Neural-network predictions for materials that may not exist (not simulated directly)

- LuTiVSi3O11 in P-1, #2: ML-r2SCAN+U enthalpy of formation -3.22 eV per atom
- TaCoSi in P21/m: ML-r2SCAN meta-GGA enthalpy of formation -0.63 eV per atom
- Al8SbAs7 in F-43m, #216: ML-r2SCAN meta-GGA enthalpy of formation -0.57 eV per atom
- KMoOCl4 in P21/c, #14: ML-r2SCAN+U enthalpy of formation -1.59 eV per atom
- SrCu2Zn5 in P-1: ML-r2SCAN+D4 enthalpy of formation -0.14 eV per atom
- YMg2TaN4 in I-42m: ML-r2SCAN meta-GGA enthalpy of formation -1.36 eV per atom
- Pb-Mg-Hf compound Pb2MgHf in R-3m, #166: ML-r2SCAN meta-GGA enthalpy of formation -0.05 eV per atom
- strontium tantalum germanide Sr2Ta5Ge3 in Ibam, #72: ML-r2SCAN meta-GGA enthalpy of formation -0.30 eV per atom